ML estimates for known or invented materials

- Pb<sub>0.5</sub>Sr<sub>0.5</sub>TiO<sub>3</sub>/La<sub>0.5</sub>Y<sub>0.5</sub>Al<sub>0.75</sub>Lu<sub>0.25</sub>O<sub>3</sub> heterojunction on KTaO<sub>3</sub>(001): an ML model of a dielectric-dependent hybrid + SOC (remark: this method failed a lab check) conduction band lineup (second layer measured from the first layer) 3.24 eV
- β-Ga<sub>1.5</sub>Al<sub>0.5</sub>O<sub>3</sub>/β-In<sub>0.25</sub>Al<sub>0.75</sub>GaO<sub>3</sub> heterojunction on β-In<sub>0.25</sub>Ga<sub>1.75</sub>O<sub>3</sub>(001): an ML model of a dielectric-dependent hybrid + SOC (remark: this method failed a lab check) conduction band lineup (second layer measured from the first layer) 0.09 eV
- NaSb<sub>0.75</sub>Ta<sub>0.25</sub>O<sub>3</sub>/PbTiO<sub>3</sub> heterojunction on Sr<sub>0.5</sub>Pb<sub>0.5</sub>TiO<sub>3</sub>(001): an ML model of a dielectric-dependent hybrid + SOC (remark: this method failed a lab check) conduction band lineup (second layer measured from the first layer) -0.01 eV
- β-Ga<sub>1.25</sub>Al<sub>0.75</sub>O<sub>3</sub>/β-Al<sub>1.25</sub>In<sub>0.25</sub>Ga<sub>0.5</sub>O<sub>3</sub> heterojunction on β-Al<sub>1.25</sub>In<sub>0.25</sub>Ga<sub>0.5</sub>O<sub>3</sub>(−201): an ML model of a dielectric-dependent hybrid + SOC (remark: this method failed a lab check) conduction band lineup (second layer measured from the first layer) 0.18 eV
- β-Al<sub>0.75</sub>In<sub>0.5</sub>Ga<sub>0.75</sub>O<sub>3</sub>/β-Ga<sub>2</sub>O<sub>3</sub> heterojunction on β-Al<sub>1.25</sub>Ga<sub>0.75</sub>O<sub>3</sub>(−201): an ML model of a dielectric-dependent hybrid + SOC (remark: this method failed a lab check) conduction band lineup (second layer measured from the first layer) -0.07 eV
- β-Al0.25In0.25Ga1.5O3/β-Al1.5In0.25Ga0.25O3 on β-Al1.25Ga0.75O3(001): an ML model of a dielectric-dependent hybrid + SOC (remark: this method failed a lab check) conduction band lineup (second layer measured from the first layer) 0.94 eV
- Ba0.5Sr0.5ZrO3/SrZrO3 on CaSn0.25Ti0.75O3(001): an ML model of a dielectric-dependent hybrid + SOC (remark: this method failed a lab check) conduction band lineup (second layer measured from the first layer) 0.36 eV
- KNbO<sub>3</sub>/AgSb<sub>0.5</sub>Ta<sub>0.5</sub>O<sub>3</sub> heterojunction on BaHf<sub>0.25</sub>Ti<sub>0.75</sub>O<sub>3</sub>(001): an ML model of a dielectric-dependent hybrid + SOC (remark: this method failed a lab check) conduction band lineup (second layer measured from the first layer) 0.94 eV